compound  symmetry  functional  result
Y4Nb8Si6AgPd  Pm  ML-DFT (r2SCAN)  plasma energy ħω_p 2.2 eV
PtZn6Au5  Cmmm  ML-DFT (r2SCAN)  plasma energy ħω_p 8.1 eV
Ba3Sc4Al12Au3  P6_3/mcm  ML-DFT (r2SCAN)  plasma energy ħω_p 2.4 eV
CeZnSi2  Imm2  ML-DFT (r2SCAN)  plasma energy ħω_p 2.3 eV
MgAlFe2Co2Rh2  F-43m  ML-DFT (r2SCAN)  plasma energy ħω_p 5.0 eV
Sr4Ti3In15Ir20  R3m  ML-DFT (r2SCAN)  plasma energy ħω_p 2.6 eV
Ta2WRu  Fm-3m  ML-r2SCAN, from the Fermi surface  average plasma frequency ω_p 3.9 eV
Al2InCo3Cu3Pt4  P4/mmm  ML-DFT (r2SCAN)  plasma energy ħω_p 4.4 eV
Ti4Cu8Al3Sb  Pm-3m  ML-DFT (r2SCAN)  plasma energy ħω_p 3.2 eV
ScRh3Si2  Imma  ML-DFT (r2SCAN)  plasma energy ħω_p 2.6 eV
Sr5Ga2Si7  C2/m  ML-DFT (r2SCAN)  plasma energy ħω_p 2.3 eV
Sr4Li3  R-3m  ML-DFT (r2SCAN)  plasma energy ħω_p 2.7 eV